Estimated by a model fitted to DFT

diamond cubic silicon in Fd-3m, #227, O–Cu complex (O(i)–Cu(i)) by ML-HSE (remark: shallow levels aren't counted) → charge-state transition level (1+/0) referenced to the VBM 1.07 eV
m-hafnium oxide, Zr–Be complex (ZrHf–BeHf) by estimated HSE (remark: shallow levels aren't counted) → charge-state transition level (0/2-) referenced to the VBM 1.4 eV
hexagonal lanthanum oxide in P-3m1, #164, Co–Ga complex (Co(i)–Ga(La)) by ML-HSE (remark: shallow levels aren't counted) → charge-state transition level (1-/2-) referenced to the VBM 4.4 eV
alpha-alumina in R-3c, #167, Si–Mg complex (SiO–MgAl) by ML-predicted HSE (remark: shallow levels aren't counted) → charge-state transition level (2-/3-) referenced to the VBM 5.45 eV